Machine-learning estimates, not calculations

When Nb on Ga's site next to interstitial F in InGaZnO4 (space group P2/m) (an ordered alloy) is calculated with ML-estimated HSE06, the complex binding energy with E_F at mid-gap is 0.98 eV.

We ran ML-estimated HSE06 on substitutional C on the O site paired with an extra O atom between lattice sites at nearest-neighbour distance in hexagonal La2O3 and found that its neutral complex dissociation energy is 3.71 eV.

We ran ML-HSE06 on the Nb_C substitutional defect as a nearest neighbour of S at a site normally held by C in diamond and found that its binding energy for Nb_C(-1) + S_C(-1) → Nb_C–S_C(-2) is 2.95 eV.

When interstitial Ni, q = +2 in zinc-blende ZnSe is calculated with surrogate r2SCAN, the hopping barrier for long-range diffusion is 0.73 eV.

We ran surrogate HSE06 on Ga on the La sublattice and a vacant O site side by side in rhombohedral LaAlO3 (space group R-3c) (remark: shallow levels aren't counted) and found that its transition level above valence band (0/-2) is 4.55 eV.

When As on N's site next to Li on Al's site in w-AlN is calculated with estimated HSE06 (remark: shallow levels aren't counted), the transition level above valence band (-1/-2) is 3.18 eV.

We ran surrogate HSE06 on a complex of fluorine at an interstitial site and vanadium at an interstitial site in diamond cubic Si (space group Fd-3m) and found that its binding energy of the complex (F_i^{-} + vanadium_i^{+} ⇌ (F_i-vanadium_i)^{0}, > 0 is attractive) is 1.31 eV.

We ran ML-HSE06 on the nearest-neighbour configuration of the Ca_Al substitutional defect and S occupying one O site in α-Al2O3 (remark: shallow levels aren't counted) and found that its location of ε(+5/+4) above the valence band edge is 0.35 eV.

We ran estimated HSE06 on Hf at a site normally held by Ga as a nearest neighbour of the C_N substitutional defect in wurtzite GaN (space group P63mc) and found that its binding energy (positive if they attract) (C_N(0) + Hf_Ga(+1) → C_N–Hf_Ga(+1)) is 0.03 eV.

When the 1NN complex of interstitial Na with a single As atom replacing In in ZB InP is calculated with ML-predicted HSE06, the energy released by the reaction As_In(+1) + Na_i(+1) → As_In–Na_i(+2) is -0.21 eV.

We ran ML-HSE06 on Ca substituting for Zn next to a Ni atom at an interstitial site in zinc-blende ZnTe and found that its fixed-charge binding energy (q = 0) is 0.17 eV.

We ran ML-predicted HSE06 on a complex of substitutional Mg on the Si sublattice and Zr on the Si site in β-Si3N4 and found that its Fermi-level-dependent binding energy at the conduction band's bottom is -1.87 eV.

When a vanadium-on-Si substitution complexed with a Ge-on-C substitution in 4H-silicon carbide (space group P6₃mc, hexagonal) is calculated with ML-predicted HSE06, the binding energy for Fermi level at the conduction band minimum (> 0 is attractive) is 0.34 eV.

When the La_Y substitutional defect as a nearest neighbour of Zr occupying one Y site in bixbyite Y2O3 is calculated with ML-predicted HSE06 (remark: shallow levels aren't counted), the thermodynamic charge transition level (0/-1) from the valence band is 5.3 eV.

When a vacant In site in the first coordination shell of Ca substituting for In in bixbyite In2O3 (space group Ia-3) is calculated with ML-predicted HSE06 (remark: shallow levels aren't counted), the location of ε(0/-1) above the valence band edge is 1.48 eV.

When an extra, interstitial H atom beside a Ti_Sc substitution in bixbyite Sc2O3 is calculated with surrogate HSE06, the neutral-state association energy is 2.59 eV.